Machine-learning estimates, not calculations

## NiGe(001)/Tm(10$\bar{1}$0)
ML-estimated r2SCAN+rVV10 results
work of separation: 3.85 J m⁻²

## P6/mmm ZrB2(10-11) on P213 CoSi(110)
ML-estimated r2SCAN+rVV10 results
work of separation: 3.14 J m⁻²

## LaBi(100)/TiS$_{3}$(101)
ML-estimated r2SCAN+rVV10 results
remark: this method failed a lab check: work of separation
work of separation: 0.7 J m⁻²

## Fe$_{2}$O$_{3}$(0001)/SeO$_{2}$(100)
ML-estimated r2SCAN+rVV10 results
work of separation: 0.54 J m⁻²

## body-centered cubic W(100)/Ba$_{3}$V$_{2}$O$_{8}$(01$\bar{1}$2)
ML-estimated r2SCAN+rVV10 results
remark: this method failed a lab check: work of separation
work of separation: 1.47 J m⁻²

## Li$_{3}$Sb(110)/Sr$_{2}$ZnN$_{2}$(001)
ML-estimated r2SCAN+rVV10 results
work of separation: 0.68 J m⁻²

## Al(111)/Li$_{3}$P(10$\bar{1}$0)
ML-estimated r2SCAN+rVV10 results
remark: this method failed a lab check: work of separation
work of separation: 0.66 J m⁻²

## CoSi$_{2}$(111)/SrSn(001)
ML-estimated r2SCAN+rVV10 results
work of separation: 1.6 J m⁻²

## Ca$_{3}$SnO(110)/BAs(110)
ML-estimated r2SCAN+rVV10 results
work of separation: 1.06 J m⁻²

## P6/mmm SrPd5(11-21) on Pm-3m YbPd(110)
ML-estimated r2SCAN+rVV10 results
work of separation: 2.68 J m⁻²

## Pt(111)/orthorhombic BiVO$_{4}$(010)
ML-estimated r2SCAN+rVV10 results
remark: this method failed a lab check: work of separation
work of separation: 0.95 J m⁻²

## tetragonal magnesium hydride (110) on a cubic rubidium hexachloroplatinate (100) substrate
ML-estimated r2SCAN+rVV10 results
work of separation: 0.17 J m⁻²

## tetragonal GdVO4(100)/rhombohedral RbLaS2(0001) interface
ML-estimated r2SCAN+rVV10 results
work of separation: 0.27 J m⁻²

## TaNi$_{3}$(010)/Pm(0001)
ML-estimated r2SCAN+rVV10 results
work of separation: 3.84 J m⁻²

## TaN(11$\bar{2}$0) [P$\bar{6}$2m]/InSe(0001) [P6$_{3}$/mmc]
ML-estimated r2SCAN+rVV10 results
remark: this method failed a lab check: work of separation
work of separation: 0.26 J m⁻²

## Im-3m Ta(110) on Pnma Sr2Sn(001)
ML-estimated r2SCAN+rVV10 results
remark: this method failed a lab check: work of separation
work of separation: 1.75 J m⁻²